Estimates, from a fitted model

# ML-estimated band gap [electron volts]; ML-estimated heat of formation [eV per atom]
Ru$_{0.67}$Te$_{1.75}$O$_{0.25}$ | 0.27 -0.42
Eu$_{0.03}$Nd$_{0.97}$ScO$_{3}$ | 5.4 -3.90
CaMgClF | 2.8 -2.60
Li7FeC3O11 | 3.5 -2.04
Ba$_{3}$FeSe$_{4}$Cl | 1.3 -1.88
Au$_{2}$La$_{2}$Bi$_{2}$S$_{9}$ | 1.3 -0.95
FeTm2ClO4 | 2.2 -3.04
Sm$_{2}$Ge$_{2}$O$_{7}$ (samarium pyrogermanate) | 5.0 -2.91
KGa3Te5 | 1.4 -0.61
Ga$_{0.7}$CuCr$_{0.3}$O$_{2}$ | 2.7 -1.64
Rb4SrP2S8 | 3.6 -1.30
Eu$_{2}$SrO$_{4}$ | 3.5 -3.34
Gd$_{5}$As$_{2}$S$_{9}$Cl$_{3}$ | 2.5 -1.75
MgSb$_{2}$Br$_{2}$O$_{3}$ | 3.1 -1.64
CaCr$_{10}$O$_{15}$ (Cmce, No. 64) | 2.9 -2.42
TiAgS$_{2}$ | 0.70 -1.05
Ga2SiSnSe6 | 2.0 -0.60
RbYb$_{7}$Se$_{11}$ | 1.4 -1.91
Ba$_{2}$BN$_{2}$Br | 3.3 -1.59
Na$_{0.125}$Tl$_{0.375}$GePb$_{1.75}$S$_{4}$ | 1.9 -0.51
Nd$_{3}$AlN$_{4}$ | 2.0 -1.61
Se$_{0.95}$S$_{0.05}$ | 1.9 0.03
CdAg2SnTe4 | 0.70 -0.23
Si$_{0.97}$P$_{0.03}$ | 1.1 -0.05
NaBr$_{0.91}$Cl$_{0.09}$ | 6.9 -1.88
Nd$_{2}$CS$_{5}$ | 2.6 -1.53
Na$_{3}$Nb$_{2}$AsSe$_{11}$ | 1.5 -0.72
Sm2MgTiO6 | 3.8 -3.57
InN$_{0.95}$Y$_{0.05}$ | 1.1 -0.14
Rb$_{0.03}$Li$_{0.97}$Cl | 9.1 -2.13
K0.18Na2.82P11 | 1.9 -0.27
As$_{1.8}$Sb$_{0.2}$Se$_{3}$ | 1.7 -0.16